# Predictions of a model fitted to DFT (not simulated directly)

ML-r²SCAN+rVV10 predicts that Ti-terminated Ti3SiC2(0001) (312 MAX type) covered by Ta(110) (remark: this method failed a lab check) has an interfacial cleavage energy of 4.80 J/m2.
ML-r²SCAN predicts that a-As61Se39 (remark: a learned potential made the glass) has an ε(0) of 12.3.
ML-r²SCAN with HSE06 band edges gives antisite tantalum on the cesium sublattice in Cs4TaIn5P8 (I222) (remark: further charges may be stable) a (+1/0) thermodynamic transition level above the valence band edge of 1.11 eV.
ML-DD-RSH-CAM predicts that antisite selenium on the indium sublattice in In2SiSe (I-42d) (remark: further charges may be stable) has a (+1/0) thermodynamic transition level above the valence band edge of 0.22 eV.
ML-r²SCAN with HSE06's shift predicts that a-(Al2O3)0.199(SiO2)0.384(BaO)0.291(La2O3)0.126 (remark: a learned potential made the glass; this method failed a lab check) has an estimated optical gap E_opt from Tauc extrapolation of 6.03 eV.
ML-r²SCAN predicts that MnPd5Sb (P4/mmm) has an E_form of -0.42 eV atom⁻¹.
ML-r²SCAN+U+rVV10 predicts that the (01-12) face of TbFeO3 (R3c) has a surface energy of 1.53 J/m2.
ML-r²SCAN gives the (021) face of Ag2MgSnS4 (Pc) a valence band maximum below the vacuum level of 5.96 eV.
ML-r²SCAN predicts that the (31-2) surface of Sr10As2Se7 (C2/m) has a valence band maximum below the vacuum level of 3.55 eV.
ML-r²SCAN on a learned potential's paths gives strontium hopping between interstitial positions in RaSr2EuGa8O16 (R3m) (ion charge: 2, path: the easiest) an E_mig of 1.25 eV.
ML-HSE06 predicts that KGa23O34 (Cm) has an estimated energy gap of 3.17 eV.
ML-r²SCAN gives the (101) surface of Sc2SiO5 (Pnnm) a valence band maximum below the vacuum level of 6.85 eV.